ML-r2SCAN+rVV10 and r2SCAN predicts that Sb2SO6 (space group F-43m) has a largest longitudinal piezoelectric modulus d of 25 pC/N.
ML-DFT-r2SCAN gives Sr3Y4O9 (space group R3) a largest longitudinal piezoelectric modulus d of 4 pC/N.
ML-r2SCAN+rVV10 and r2SCAN predicts that La3Ga5CuSb3Te3S5 (space group P3121) has a largest longitudinal piezoelectric modulus d of 3 pC/N.
ML-DFT-r2SCAN gives Ba5(BO3)3Br (space group C2221) a largest longitudinal piezoelectric modulus d of 3 pC/N.
ML-DFT-r2SCAN predicts that AgCd2AlO4 (space group I-42m) has a largest longitudinal piezoelectric modulus d of 13 pC/N.
ML-DFT-r2SCAN gives CdBeGe2P4 (space group I-4) a largest longitudinal piezoelectric modulus d of 0 pC/N.
ML-DFT-r2SCAN predicts that ZnSiP2 (space group P-4m2) has a largest longitudinal piezoelectric modulus d of 1 pC/N.
ML-r2SCAN+U and HSE06 gives BaMnSi3O9 (space group P-6c2) a largest longitudinal piezoelectric modulus d of 0 pC/N.
ML-r2SCAN+rVV10 and r2SCAN gives Ge2As2S6 (space group Pc) a largest longitudinal piezoelectric modulus d of 32 pC/N.
ML-DFT-r2SCAN predicts that SnGeSi2 (space group I-42d) has a largest longitudinal piezoelectric modulus d of 0 pC/N.
ML-r2SCAN+U and HSE06 predicts that TmTiO4 (space group I4122) has a largest longitudinal piezoelectric modulus d of 0 pC/N.
ML-r2SCAN+rVV10 and r2SCAN gives C12H22TaS14 (space group C2) a largest longitudinal piezoelectric modulus d of 4 pC/N.
ML-r2SCAN and HSE06 predicts that ScTaNbO6 (space group P42nm) has a largest longitudinal piezoelectric modulus d of 1 pC/N.
ML-r2SCAN+U and HSE06 gives CuAl31O48 (space group R3) a largest longitudinal piezoelectric modulus d of 1 pC/N.
ML-r2SCAN+rVV10 and r2SCAN gives In4Se3S (space group P63mc) a largest longitudinal piezoelectric modulus d of 1 pC/N.
ML-DFT-r2SCAN gives NaYMgMoO6 (space group P21) a largest longitudinal piezoelectric modulus d of 6 pC/N.
ML-r2SCAN+rVV10 and r2SCAN predicts that KNa2SbSe3 (space group P213) has a largest longitudinal piezoelectric modulus d of 3 pC/N.
ML-r2SCAN+rVV10 and r2SCAN gives Ga2Se2S (space group Imm2) a largest longitudinal piezoelectric modulus d of 4 pC/N.
ML-r2SCAN+rVV10 and r2SCAN predicts that Ag2BeGeS4 (space group Pc) has a largest longitudinal piezoelectric modulus d of 5 pC/N.
ML-r2SCAN+U and HSE06 gives YSbNi2O6 (space group R3) a largest longitudinal piezoelectric modulus d of 5 pC/N.
ML-r2SCAN+rVV10 and r2SCAN gives GeMoO4 (space group P-6m2) a largest longitudinal piezoelectric modulus d of 1 pC/N.
ML-DFT-r2SCAN predicts that Ga3AlP4 (space group I-42m) has a largest longitudinal piezoelectric modulus d of 1 pC/N.
ML-DFT-r2SCAN predicts that Hf8Zn7CdN16 (space group P3m1) has a largest longitudinal piezoelectric modulus d of 6 pC/N.
ML-r2SCAN+U and HSE06 gives Sc3VSn3P2O18 (space group P1) a largest longitudinal piezoelectric modulus d of 7 pC/N.
ML-r2SCAN and HSE06 predicts that Na6AsP4IO15 (space group F-43m) has a largest longitudinal piezoelectric modulus d of 11 pC/N.
ML-r2SCAN and HSE06 predicts that KGdMgWO6 (space group P21) has a largest longitudinal piezoelectric modulus d of 3 pC/N.
ML-DFT-r2SCAN gives Al7S10 (space group R32) a largest longitudinal piezoelectric modulus d of 2 pC/N.
ML-r2SCAN+U and HSE06 gives Sb9VO20 (space group P1) a largest longitudinal piezoelectric modulus d of 9 pC/N.
ML-DFT-r2SCAN predicts that Cd3BeSe4 (space group I-42m) has a largest longitudinal piezoelectric modulus d of 3 pC/N.
ML-DFT-r2SCAN gives CaPtSeO6 (space group P312) a largest longitudinal piezoelectric modulus d of 2 pC/N.
ML-DFT-r2SCAN gives LiCa4Si4N8F (space group P4nc) a largest longitudinal piezoelectric modulus d of 1 pC/N.